ML estimates for possibly hypothetical materials (not simulated directly):

| Crystal | Space group | System | Method | Remark | Result |
|---|---|---|---|---|---|
| potassium aluminum oxide KAl9O14 | P21/c | - | ML-r2SCAN shifted to the HSE06 gap | - | theoretical maximum power conversion efficiency of a 0.5 μm thick solar cell from direct absorption 0.0 % |
| Pb3Si3Zr10 | P-62m | - | ML-DFT-r2SCAN | - | ε2 at 2 eV excluding the intraband (Drude) term 21.5 |
| Pd2AgGa8 | C2/m | - | ML-DFT-r2SCAN | - | reflectivity (550 nm) 71.1 % |
| thallium mercury tin selenide Tl2HgSnSe4 | P-1 | H_i, at the allowed chemical potentials that minimize its formation energy | ML-r2SCAN+rVV10 with HSE06 band edges | further charges may be stable | defect formation energy of the +1 charge state for EF at the valence band edge 0.44 eV |
| PrYFe4B10 | Cmmm | - | ML-DFT-r2SCAN | - | elastic stiffness constant C44 166.2 GPa |
| intermetallic RhCuPdZn | Pmmm | - | ML-DFT-r2SCAN | - | light transmittance τv of a 10 nm layer 24.3 % |
| KNa2BO3 | Pmmn | - | ML-r2SCAN + spin-orbit coupling | - | spin-splitting parameter α of the conduction band 0.0000 eV Å |
| AlBiCeO8Sr3 | P-1 | - | ML-DFT-r2SCAN | - | bulk modulus 107 GPa |
| intermetallic Hf4Ru2In5 | P2/m | - | ML-DFT-r2SCAN | - | current spin polarisation P 4 % |
| Fe5Si3 | I4/mcm | neutral Fe vacancy, Fe-rich | ML-DFT-r2SCAN | - | formation energy without structural relaxation 1.29 eV |
| Pd(001) on N-ended Ta2N(−12−11) (ε-Fe2N structure) | - | - | ML-r2SCAN+rVV10 | - | interfacial distance 1.29 Å |
| mercury silver bismuth sulfide Hg2Ag5BiS6 | C2/m | - | ML-DFT-HSE06 | - | αe 56.0 Å³ per formula unit |
| BaGaIO6 | P312 | at 300 K | ML-DFT-r2SCAN | - | CV per unit volume 2.06 MJ/(m³ K) |
| WMn3Al5P3 | P4mm | - | ML-DFT-r2SCAN | - | largest atom-resolved magnetic moment 1.42 μB |
| MgSiAsP | I212121 | - | ML-DFT-r2SCAN | - | zero-point energy (ZPE) 48.6 meV per atom |
| intermetallic SrAg2ZnGa | Imm2 | - | ML-DFT-r2SCAN | - | ε2 at 0.75 eV excluding the intraband (Drude) term 37.3 |
| Fe2Co5Ga | I4/mmm | - | ML-DFT-r2SCAN | - | ε2 at 0.5 eV excluding the intraband (Drude) term 52 |
| La2PtAs2 | C2/m | - | ML-r2SCAN+rVV10 | - | reflectivity (550 nm) 40.5 % |
| intermetallic WV2Mo6 | P-1 | - | ML-DFT-r2SCAN | - | real permittivity ε′ at 633 nm -1.5 |
| hafnium iridium palladium sulfide Hf6Ir2PdS6 | P42/mcm | - | ML-DFT-r2SCAN | - | plasma frequency along the direction where it is highest 3.75 eV |
| AgAu8In2LaZn4 | P3 | - | ML-DFT-r2SCAN | - | ε2 at 3 eV excluding the intraband (Drude) term 8.4 |
| hexagonal Ba4Ta2O9(0001) with a trigonal MgBr2(0001) overlayer | - | - | ML-r2SCAN+rVV10 | - | shortest interatomic distance across the interface 3.48 Å |
| NiSn(TeO3)2 | C2 | - | ML-r2SCAN+U | - | magnetic ordering temperature in the mean-field approximation 20.2 K |
| intermetallic Ra2Pt | P-3m1 | - | ML-r2SCAN+rVV10 | - | universal anisotropic index 2.51 |